According to an ML model of the study of adsorption in HSE06+D4 (starting from r²SCAN's structures), the (3 3 1) NiTi2S4 surface in Fd-3m has a HSE06-D4 E_ad of S of -0.30 eV.
According to an ML model of a dielectric-dependent hybrid with spin–orbit coupling, the NaSbO3/LaGaO3 interface on a (001) LaAlO3 substrate (remark: this method failed a lab check) has a conduction band step from NaSbO3 to LaGaO3 of 2.65 eV.
According to ML-DFT-r2SCAN, Ca4TiSb4 in P-1 (T = 300 K) has a phonon thermal conductivity of the isotopically pure crystal of 1.58 W/m·K.
According to ML-r²SCAN+rVV10, Ta(110) on KBr(001) (rock salt structure) (remark: this method failed a lab check) has an ideal work of separation (W_sep) of 0.41 J/m².
At the ML-DFT-PBEsol level, the (10-10) YZrMnAl3 surface in P6_3mc shows a work function φ of 3.50 eV.
At the ML-DFT-HSE06 level, Ba2Si3O8 in P21 shows an estimated E_gap of 6.20 eV.
At the ML-HSE06 with spin–orbit coupling level, the In0.75Al0.1875Ga0.0625As/AlAs1−xSbx (x = 0.875) interface on a (110) InP substrate (remark: this method failed a lab check) shows a valence band step from AlAs0.125Sb0.875 to In0.75Al0.1875Ga0.0625As of -0.41 eV.
At the ML-DFT-PBEsol level, CuSb4Te4Au7 in Cmmm shows an electrical resistivity at 300 K of 27.5 μΩ-cm.
According to ML-G0W0 with spin-orbit coupling, Na2AgAs in Cmcm has an estimated E_gap of 1.31 eV.
According to ML-r²SCAN with hybrid band edges, a-TiO1.71N0.19 deposited on Si (remark: a learned potential made the glass; this method failed a lab check) has a conduction-edge offset (Ti1O1.71N0.19 minus Si) of -0.06 eV.
According to ML-DFT-r2SCAN, Ta3WB4 in Pm has a shear modulus of 222 GPa.
According to ML-r²SCAN+rVV10 with HSE06 band edges, a film of orthorhombic Ni3B(001) on tetragonal CdSnAs2(110) (remark: this method failed a lab check) has a barrier height Φ_Bn of -0.35 eV.
According to ML-DFT-r2SCAN, a dilute Rh solute in Nb in Im-3m has an enthalpy of solution from the pure element of -1.41 eV.
At the ML-r²SCAN with HSE06 band edges level, In on Cd's site in CdCN2 in R-3m (remark: further charges may be stable) shows a (0/+) charge transition level above the VBM of 2.71 eV.
According to ML-r²SCAN+rVV10, the interface between Pb(111) and CdF2(111) (fluorite type) (remark: this method failed a lab check) has an ideal work of separation (W_sep) of 0.47 J/m².
At the ML-DFT-r2SCAN level, Si0.5La0.34Y0.16O1.75 glass (remark: a learned potential made the glass) shows an estimated band gap including tail states of 4.57 eV.
According to ML-DFT-r2SCAN, Mg2Nd2Si3 in P2/m has a plasma energy of 2.23 eV.
At the ML-r²SCAN+rVV10 level, Zn(10-10)/ML InSe shows an unrelaxed work of adhesion of 0.33 J/m².
At the ML model of the study of a defect (r²SCAN, against HSE06's band edges) level, magnesium replacing lanthanum in La2MoO6 in Aea2 (remark: further charges may be stable) shows an E_f(defect) at E_F = (E_V + E_C)/2 for the most favorable chemical potentials of 1.52 eV.
According to ML-DFT-r2SCAN, Sn in Ti at 750 K has a free energy change per solute atom on segregation from the bulk to grain boundaries of -0.23 eV.
According to ML-r²SCAN+rVV10, Y2ZrGeSe6 in Pnnm has an electron effective mass m* of 0.71 m₀.
According to ML-r²SCAN+rVV10, the (0 1 0) CsBiSnS4 surface in P2_1/c (from the bulk band edges) has an ionization potential of 5.84 eV.
At the ML-r²SCAN+rVV10 level, amorphous Zr58Ti23Bi19 oxide (remark: a learned potential made the glass) shows a modulus of elasticity in tension of 113 GPa.
According to ML-RPBE, the (11-23) Ca3N surface in R-3c has a H adsorption energy (RPBE) of -0.83 eV.